Estimates, from a fitted model

# ML-estimated band gap [eV]; ML-estimated enthalpy of formation ΔH_f [eV/atom]
KHo$_2$AgS$_4$ is 2.40 -1.84
cubic TaCaTe<sub>2</sub>N (space group Pm-3m, No. 221) is 0.62 -1.09
Tl<sub>0.51</sub>Rb<sub>0.49</sub>SnI<sub>3</sub> is 1.88 -0.77
AgZnAsO<sub>3</sub> is 2.82 -1.22
tetragonal Sn<sub>0.77</sub>Si<sub>0.23</sub>O<sub>2</sub> (space group P4<sub>2</sub>/mnm, No. 136) is 4.18 -2.19
iridium(IV) fluoride is 1.27 -1.48
In3Bi2S2 is 0.41 -0.38
Sm0.92Gd0.08ScO3 (space group Pnma) is 5.63 -3.91
MnHfN<sub>2</sub> is 1.63 -1.34
C7Cl10O10F3 is 4.85 -0.55
KGdZnS3 is 3.56 -1.76
Cu<sub>2</sub>Al<sub>4</sub>Te<sub>7</sub> is 2.07 -0.52
HfSe<sub>1.8</sub>O<sub>1.2</sub> is 1.45 -2.06
Ga<sub>7</sub>AlAs<sub>8</sub> is 1.56 -0.44
NaAuSe3 is 1.44 -0.39
Zn<sub>2</sub>GaCu<sub>0.8</sub>Ag<sub>0.2</sub>Se<sub>4</sub> is 1.73 -0.69
Ca<sub>3</sub>La<sub>2</sub>P<sub>6</sub>H<sub>6</sub>O<sub>18</sub> is 7.20 -2.53
NaIn<sub>0.2</sub>Sb<sub>0.8</sub>Te<sub>2</sub> is 0.74 -0.52
Rb2HfCl4I2 is 3.40 -1.97
As<sub>1.8</sub>MnO<sub>6</sub>P<sub>0.2</sub> is 3.06 -1.71
ZnIn<sub>2</sub>Te<sub>1.2</sub>Se<sub>2.8</sub> is 1.73 -0.64
GeS0.19Se0.81 is 1.24 -0.29
Se<sub>3.88</sub>Co<sub>3</sub>S<sub>0.12</sub> is 0.29 -0.36
Li<sub>0.54</sub>Na<sub>0.46</sub>GaSe<sub>2</sub>O<sub>6</sub> is 5.16 -1.50